Estimates, from a fitted model

Here, ReTe1.98Se0.02 has an ML-estimated linear coefficient of thermal expansion of 12 10⁻⁶/K.